Estimates for ideal, clean interfaces

NdTe(100)/monoclinic ZrO2(110) interface
functional: ML-r2SCAN+rVV10
remark: this method failed a lab check: work of separation
work of separation W_sep: 1 J/m²

Ti2N(111)/RbCl(100) interface
functional: ML-r2SCAN+rVV10
remark: this method failed a lab check: work of separation
work of separation W_sep: 0.56 J/m²

SrCaSn(100)/Li2S(111) interface
functional: ML-r2SCAN+rVV10
work of separation W_sep: 0.64 J/m²

P63/m Si3N4(0001) on P-3m1 SrMg2As2(0001)
functional: ML-r2SCAN+rVV10
work of separation W_sep: 2.52 J/m²

P42/mnm TaO2(100) on R-3m LiPb(10-11)
functional: ML-r2SCAN+rVV10
work of separation W_sep: 1.2 J/m²

Pm-3m ThRh3(100) on Fm-3m Ag(100)
functional: ML-r2SCAN+rVV10
work of separation W_sep: 3.6 J/m²

I4/mmm TiAl3(112) on Fm-3m SnTe(110)
functional: ML-r2SCAN+rVV10
remark: this method failed a lab check: work of separation
work of separation W_sep: 1.1 J/m²

Cu2ZnGeSe4(001)/ZnAl2O4(100) interface
functional: ML-r2SCAN+rVV10
work of separation W_sep: 1.24 J/m²

LaOF(001)/WSe2(0001) interface
functional: ML-r2SCAN+rVV10
work of separation W_sep: 0.33 J/m²

Cr(110) on Zr-ended CaZrO3(010) (orthorhombic perovskite structure)
functional: ML-r2SCAN+rVV10
remark: this method failed a lab check: a work of adhesion's change between two substrates
work of separation W_sep: 1.91 J/m²

Mo2N(001)/SrZn2P2(0001) interface
functional: ML-r2SCAN+rVV10
remark: this method failed a lab check: work of separation
work of separation W_sep: 1.62 J/m²

Zr5Al3C(10-10)/ScAl3(110) interface
functional: ML-r2SCAN+rVV10
work of separation W_sep: 2.55 J/m²

ZrW2(110)/LaCuO3(10-14) interface
functional: ML-r2SCAN+rVV10
work of separation W_sep: 5.58 J/m²

HfIr3(110)/Ta2C(01-11) interface
functional: ML-r2SCAN+rVV10
work of separation W_sep: 5.64 J/m²

TaO2(101)/PdCoO2(0001) interface
functional: ML-r2SCAN+rVV10
work of separation W_sep: 4.17 J/m²

Pnma SrCaGe(101) on Pnnm OsP2(001)
functional: ML-r2SCAN+rVV10
work of separation W_sep: 2.29 J/m²

Cmcm HfSi2(001) on Pnma Pt3Ge2(101)
functional: ML-r2SCAN+rVV10
work of separation W_sep: 2.7 J/m²

Cu3Au(111) on wurtzite-structured AlN(10−10)
functional: ML-r2SCAN+rVV10
remark: this method failed its lab check
work of separation W_sep: 2 J/m²

TaB(111)/Ho(0001) interface
functional: ML-r2SCAN+rVV10
work of separation W_sep: 3.55 J/m²

tetragonal YSi2(001)/PbClF(001) interface
functional: ML-r2SCAN+rVV10
remark: this method failed a lab check: work of separation
work of separation W_sep: 0.61 J/m²

Y2BiO2(101)/Gd2BiO2(103) interface
functional: ML-r2SCAN+rVV10
work of separation W_sep: 1.29 J/m²

La(001) on N-ended TaN(10−12) (tungsten carbide type)
functional: ML-r2SCAN+rVV10
remark: this method has passed no lab check, and failed one on pairs that react
work of separation W_sep: 3.27 J/m²

I4/mmm Gd2BiO2(001) on P42/mnm TaO2(110)
functional: ML-r2SCAN+rVV10
work of separation W_sep: 2.53 J/m²

Hf5Al3N(0001)/MoSi2(110) interface
functional: ML-r2SCAN+rVV10
work of separation W_sep: 3.59 J/m²